| Formula | Symmetry | Theory | Result |
|---|---|---|---|
| trigonal VAl2Te4 | #164 | ML-HSE | estimated band gap 1.63 eV |
| Zr2Si–ZnS (001) interface | - | ML-r²SCAN | interface energy -0.07 J/m² |